compound	theory	remark	result
amorphous Ga94Sr6 oxide	ML-HSE06	a learned potential made the glass	predicted bandgap energy with band tails included 4.10 eV
amorphous Si0.42Al0.35Sc0.23O1.08N0.42	ML-r2SCAN	a learned potential made the glass	predicted bandgap energy with band tails included 3.20 eV
amorphous Mg56As24Al20 oxide	ML-HSE06	a learned potential made the glass	predicted bandgap energy with band tails included 4.65 eV
amorphous Ge43Sb3Te32S22 (at.%)	ML-HSE06	a learned potential made the glass	predicted band gap excluding tail states 1.51 eV
amorphous Ge10Sb14Se76 (at.%)	ML-r2SCAN+D3	a learned potential made the glass	predicted band gap excluding tail states 1.40 eV
amorphous Ge11Sb6Te83 (at.%)	ML-r2SCAN+D3	a learned potential made the glass	predicted band gap excluding tail states 0.90 eV
amorphous Si0.96Ti0.04O1.71N0.19	ML-HSE06	a learned potential made the glass	predicted bandgap energy with band tails included 4.06 eV
amorphous Ge7As4Se89 (at.%)	ML-HSE06	a learned potential made the glass	predicted band gap excluding tail states 2.27 eV
amorphous (SiO2)0.817(La2O3)0.107(Al2O3)0.077	ML-r2SCAN	a learned potential made the glass	predicted bandgap energy with band tails included 4.43 eV
amorphous Al8As30Te56S6 (at.%)	ML-HSE06	a learned potential made the glass	predicted band gap excluding tail states 1.43 eV
amorphous Mg50Si32Ta18 oxide	ML-r2SCAN	a learned potential made the glass	predicted bandgap energy with band tails included 4.10 eV
amorphous La36As36Al28 oxynitride with 34% N	ML-HSE06	a learned potential made the glass	predicted bandgap energy with band tails included 3.73 eV